1. LiZn6AlO8 (space group P-1): ML-r2SCAN+rVV10 mean electron effective mass 0.3 electron masses
2. single-layer SnSe2/Sb (0001): ML-r2SCAN+rVV10 with HSE06 band edges (remark: this method failed a lab check) electron barrier 0.1 eV
3. cubic Rh (111) on top of orthorhombic Cu2ZnSiS4 (110), lattice match 2: ML-r2SCAN+rVV10 (remark: this method failed a lab check) work of separation 1.6 J/m²
4. ScInTe2 (space group R3m): ML-r2SCAN+rVV10 plasma frequency 0.6 eV